ML estimates for known or invented materials (not simulated directly):

Task: estimate the ML-r2SCAN with HSE06 band edges result for the Hf$_2$Au/AlAs(110) interface (remark: this method failed a lab check).
Answer: electron injection barrier 0.62 eV

Task: estimate the ML-HSE06 + SOC result for GaAs$_{0.125}$Sb$_{0.875}$/In$_{0.6875}$Al$_{0.3125}$P on a (001) GaAs substrate (remark: this method failed a lab check).
Answer: CBO (In$_{0.6875}$Al$_{0.3125}$P − GaAs$_{0.125}$Sb$_{0.875}$) 0.09 eV

Q: What does ML-r2SCAN+rVV10 with HSE06 band edges give for a cubic DyNiSb(110)/rhombohedral InF$_3$(0001) stack (remark: 4f levels left out)?
A: The VBO (DyNiSb − InF$_3$) is 6.18 eV.

Q: What does an ML model of a dielectric-dependent hybrid + SOC give for SrTiO3/YInO3 on La0.5Y0.5LuO3(001) (remark: this method failed a lab check)?
A: The VBO (SrTiO$_3$ − YInO$_3$) is 0.40 eV.

Task: estimate the ML-DFT-r2SCAN result for Zr$_4$Si$_2$NiIrRu$_3$ in Im$\bar{3}$m.
Answer: bulk modulus K 204 GPa

Task: estimate the ML-DFT-r2SCAN result for the (001) facet of Cu$_3$TaSe$_2$S$_2$ in Cmm2.
Answer: E$_{vac}$ − E$_{VBM}$ 4.78 eV

Task: estimate the ML-DFT-r2SCAN result for SrCuHfTe$_2$S in Cmcm.
Answer: predicted E$_{gap}$ 0.00 eV

Task: estimate the ML-DFT-r2SCAN result for the (100) facet of Mg$_2$Au$_3$Zn in P4/mmm.
Answer: WF 4.24 eV

Q: What does ML-DFT-r2SCAN give for a neutral B vacancy (V$_\text{B}$) in LaSc$_3$Si$_6$B$_4$Rh$_{16}$ in P3m1 (B-rich)?
A: The formation energy is 0.78 eV.

Task: estimate the ML-r2SCANh result for Rb$_4$InHf$_3$SbO$_{12}$ in P2$_1$/c.
Answer: enthalpy of formation -2.66 eV atom⁻¹

Q: What does ML-DFT-r2SCAN give for the (20$\bar{2}$1) facet of RbMgAlH$_6$ in P321?
A: The E$_{vac}$ − E$_{VBM}$ is 4.94 eV.

Task: estimate the ML-DFT-r2SCAN result for the Nb$_3$Rh/InGaP$_2$(001) interface.
Answer: interfacial energy γ -0.07 J/m2

Q: What does ML-DFT-r2SCAN give for the NbPt$_2$/Ge(111) interface?
A: The interfacial energy γ is 0.65 J/m2.

Q: What does ML-DFT-r2SCAN give for CaZn$_2$In$_2$Si$_2$Pd$_8$Au in Pmm2?
A: The G is 36.9 GPa.

Task: estimate the ML-r2SCAN with HSE06's shift result for amorphous Se$_{75}$Ti$_{18}$S$_7$ (remark: a learned potential made the glass; this method failed a lab check).
Answer: predicted Tauc gap 1.41 eV

Q: What does ML-DFT-r2SCAN give for IrTa$_2$O$_6$ in P4$_2$/mnm?
A: The enthalpy of formation is -2.37 eV atom⁻¹.

Q: What does ML-HSE06 + SOC give for Si$_{0.84375}$Ge$_{0.125}$Sn$_{0.03125}$/Si$_{0.75}$Ge$_{0.25}$ on a (001) Si$_{0.25}$Ge$_{0.75}$ substrate (remark: this method failed a lab check)?
A: The VBO (Si$_{0.84375}$Ge$_{0.125}$Sn$_{0.03125}$ − Si$_{0.75}$Ge$_{0.25}$) is -0.03 eV.

Q: What does ML-r2SCAN+U give for CdMn(NO$_3$)$_2$ in P1 (T = 300 K)?
A: The lattice thermal conductivity κ$_l$ in the absence of isotopic disorder is 1.77 W/(m·K).

Q: What does ML-DFT-HSE06 give for an As vacancy (V$_\text{As}$) in MgInAsSe in R3m (remark: further charges may be stable)?
A: The transition level ε(0/+) measured from the VBM is 0.89 eV.

Task: estimate the ML-r2SCAN+rVV10 with HSE06 band edges result for a tetragonal Bi$_2$O$_2$Se(101)/tetragonal CaCrO$_4$(110) stack, coincidence cell 3.
Answer: VBO (Bi$_2$O$_2$Se − CaCrO$_4$) 3.06 eV

Task: estimate the ML-r2SCAN and r2SCAN+rVV10 result for Mn$_3$Sb$_2$S$_6$ in Cmc2$_1$.
Answer: ε$_∞$ 10.3

Task: estimate the ML-r2SCAN with HSE06 band edges result for Ga-site vanadium in LiGaO$_2$ in I$\bar{4}$2d (under the most favorable growth conditions for the defect) (remark: further charges may be stable).
Answer: defect formation enthalpy with the Fermi energy at midgap 0.00 eV

Q: What does ML-r2SCAN on a learned potential's paths give for Sm diffusion via vacancies in Sm$_2$S$_3$ in Fddd (ion charge: 3, path: the easiest)?
A: The activation barrier for hopping is 1.38 eV.

Q: What does ML-r2SCAN+rVV10 with HSE06 band edges give for a rhombohedral KPrO$_2$(10$\bar{1}$4)/cubic ZrO$_2$(110) stack (remark: 4f levels left out)?
A: The VBO (KPrO$_2$ − ZrO$_2$) is -0.30 eV.

Task: estimate the ML-DFT-r2SCAN result for the (110) surface of Li2Nb3Hg2CuIn3 in Imm2.
Answer: WF 3.87 eV

Task: estimate the ML-DFT-r2SCAN result for the (11$\bar{2}$0) facet of Ta$_4$HfSn in P$\bar{6}$m2.
Answer: DFT-r2SCAN NH$_3$ adsorption energy -1.29 eV

Task: estimate the ML model of a dielectric-dependent hybrid + SOC result for LaAl$_{0.75}$Lu$_{0.25}$O$_3$/AgNbO$_3$ on a (001) SrTiO$_3$ substrate (remark: this method failed a lab check).
Answer: VBO (LaAl$_{0.75}$Lu$_{0.25}$O$_3$ − AgNbO$_3$) -0.63 eV

Task: estimate the ML-r2SCAN+rVV10 result for the rhombohedral KNdTe$_2$(0001)/rhombohedral Al$_4$C$_3$(0001) interface (remark: this method failed a lab check).
Answer: work of separation 0.20 J/m2

Q: What does ML-r2SCAN with HSE06 band edges give for the TiCu$_2$Al/Si(100) interface, with segregated P (remark: this method failed a lab check)?
A: The electron injection barrier is 0.29 eV.

Task: estimate the ML-PBEsol + SOC result for U$_3$Fe$_{14}$Co$_2$Ge$_3$ in Cmmm.
Answer: room-temperature resistivity 69 micro-ohm cm

Q: What does ML-DFT-r2SCAN give for S in Co at 400 K?
A: The grain boundary segregation free energy is -1.11 eV.

Q: What does ML-DFT-r2SCAN give for Ba2Co2As2N in C2/m?
A: The enthalpy of formation is -0.75 eV atom⁻¹.